Estimates, from a fitted model

Columns: ML-estimated volume per atom [Å³ per atom]; ML-estimated ΔH_f [eV/atom]
CaTh(PO4)2 is 12.55 -3.31
Fmmm K3PuO4 is 18.11 -2.42
O9Rb2Si2U (P2_1/c, no. 14) is 16.56 -2.96
TaPuSe2 (tantalum plutonium selenide) (Pmna, no. 53) is 21.9 -1.31
KNp3Ir2.1Cl4O4.9 is 18.71 -2.38
Li3AmAs2 (lithium americium arsenide) is 18.48 -1.04
NpIn2Pt intermetallic is 22.3 -0.63
BiH8K3Np2O12 is 12.99 -1.84
O6RbUV is 17.13 -2.84
UZn0.1Fe0.9N4 (uranium zinc iron nitride) (Pbcn, no. 60) is 11.48 -0.68
Ba3Tb7PaMg3O19 is 13.97 -3.60
Ba2NdNpO6 (barium neodymium neptunium oxide) is 16.84 -3.44
Th2CoAu10 intermetallic is 18.79 -0.37
K2.88Na0.12Pu2Br9 (potassium sodium plutonium bromide) is 34.1 -2.01
PuSe3 (plutonium selenide) (Cmcm, no. 63) is 24.3 -1.23
U3H2Ge2O16 is 15.03 -2.45